Al2ZnO6 in P-31m was studied in ML-DFT-r2SCAN, where its estimated band gap equals 2.93 eV.
Within ML-DFT-r2SCAN, Au7Ga4Y3 in C2/m is found to have an estimated band gap of 0.00 eV.
Within ML-DFT-r2SCAN, ScRbCs2F6 in Fm-3m is found to have an estimated band gap of 7.57 eV.
Within ML-DFT-PBEsol, Fe2MnGeC in Cmcm is found to have an estimated band gap of 0.00 eV.
Within ML-r²SCAN+U, Fe4NiCaO8 in Pmc21 is found to have an estimated band gap of 1.77 eV.
Within ML-DFT-r2SCAN, Hf2Ti3GaW3 in Imma is found to have an estimated band gap of 0.00 eV.
Mg2LaSi in Cmcm was studied in ML-DFT-r2SCAN, where its estimated band gap equals 0.00 eV.
AlK2Cs4P2 in C2/m was studied in ML-r²SCAN+rVV10, where its estimated band gap equals 0.00 eV.
WHf15O9N16 in R3 was studied in ML-DFT-r2SCAN, where its estimated band gap equals 2.37 eV.
K2Sn(NH2)6 in P-3 was studied in ML-r²SCAN+rVV10, where its estimated band gap equals 3.01 eV.
C10H10Cl4Te6 in Fdd2 was studied in ML-r²SCAN+rVV10, where its estimated band gap equals 0.52 eV.
Within ML-DFT-r2SCAN, Ca4ZnSn2 in R-3m is found to have an estimated band gap of 0.00 eV.
Ca3Mg3Rh2Li in P-62m was studied in ML-DFT-r2SCAN, where its estimated band gap equals 0.00 eV.
Within ML-DFT-PBEsol, Th3CaN4 in Pm-3m is found to have an estimated band gap of 0.00 eV.
Within ML-DFT-r2SCAN, AlTa8Zr7C16 in P-1 is found to have an estimated band gap of 0.00 eV.
Sr5Ba10P6O6 in I4122 was studied in ML-r²SCAN+rVV10, where its estimated band gap equals 1.22 eV.
Nb2VSbPd2O12 in P42nm was studied in ML-r²SCAN+U, where its estimated band gap equals 0.66 eV.
V3TaMg4F16 in Immm was studied in ML-r²SCAN+U, where its estimated band gap equals 1.76 eV.
Within ML-r²SCAN+rVV10, Tl2SrI8 in I422 is found to have an estimated band gap of 1.14 eV.
Within ML-DFT-r2SCAN, Ce2YSiH2Ru2 in P-4m2 is found to have an estimated band gap of 0.00 eV.
In2LaPBr6 in P2/c was studied in ML-r²SCAN+rVV10, where its estimated band gap equals 2.31 eV.
Within ML-DFT-r2SCAN, Cs2LaSr in I41/amd is found to have an estimated band gap of 0.00 eV.
Within ML-DFT-r2SCAN, Ca4Al3Ni2Sn in R3m is found to have an estimated band gap of 0.00 eV.
Within ML-DFT-r2SCAN, Zn3SrBa2F12 in R-3m is found to have an estimated band gap of 5.23 eV.